Values estimated by a neural network (not calculations):

RuNi₂Ga₃Sc₃Ho [Pm3̄m, #221], Hoᵢ migration, path: the easiest; ML-r2SCAN on a learned potential's paths; migration barrier: 0.67 eV
Ti₃LaO₆ [C2/c, #15], lanthanum vacancy (V_La) diffusion, ion charge: 2, path: the easiest; ML-HSE06 on a learned potential's paths; migration barrier: 2.26 eV
BiAgGe₂S₆ [C2/c, #15], Agᵢ migration, ion charge: 1, path: the easiest; ML-HSE06 on a learned potential's paths; migration barrier: 0.40 eV
Eu₄OCl₆ [P6₃mc, #186], Euᵢ migration, ion charge: 2, path: the easiest; ML-HSE06 on a learned potential's paths; migration barrier: 1.94 eV
apatite-type Sr₅V₃O₁₂F, Fᵢ migration, ion charge: -1, path: the easiest; ML-r2SCAN on a learned potential's paths; migration barrier: 0.27 eV
CsCl-type strontia, oxygen vacancy (V_O) diffusion, ion charge: -2, path: the easiest; ML-r2SCAN+U+rVV10 on a learned potential's paths; migration barrier: 0.61 eV
Ni₃C₂O₆ [Pnnm, #58], nickel vacancy (V_Ni) diffusion, ion charge: 2, path: the easiest; ML-HSE06 on a learned potential's paths; migration barrier: 1.46 eV
Ce2AgS4 [Fdd2], Ce migration by the vacancy mechanism, path: the easiest; ML-r2SCAN+rVV10 on a learned potential's paths; migration barrier: 1.66 eV
PdPbFeF6 [P321], Pd migration by the vacancy mechanism, charge: 1, path: the easiest; ML-r2SCAN+U on a learned potential's paths; migration barrier: 1.23 eV
Nd₂OS₂ [P4/nmm, #129], oxygen vacancy (V_O) diffusion, ion charge: -2, path: the easiest; ML-r2SCAN+rVV10 on a learned potential's paths; migration barrier: 1.30 eV
CoLaSeO₆ [P312, #149], lanthanum vacancy (V_La) diffusion, ion charge: 3, path: the easiest; ML-HSE06 on a learned potential's paths; migration barrier: 2.40 eV
FeIr3 [Pm-3m], Ir migration by the vacancy mechanism, path: the easiest; ML-r2SCAN on a learned potential's paths; migration barrier: 2.09 eV
fergusonite samarium orthoniobate, oxygen vacancy (V_O) diffusion, ion charge: -2, path: the easiest; ML-HSE06 on a learned potential's paths; migration barrier: 0.57 eV
tantalum dinitride [C2/m, #12], nitrogen vacancy (V_N) diffusion, path: the easiest; ML-r2SCAN on a learned potential's paths; migration barrier: 1.35 eV
Ag₂SiTe₃ [Cc, #9], Siᵢ migration, ion charge: 2, path: the easiest; ML-r2SCAN on a learned potential's paths; migration barrier: 0.45 eV
InLaOSe₂ [Aem2, #39], selenium vacancy (V_Se) diffusion, ion charge: 2, path: the easiest; ML-r2SCAN on a learned potential's paths; migration barrier: 0.74 eV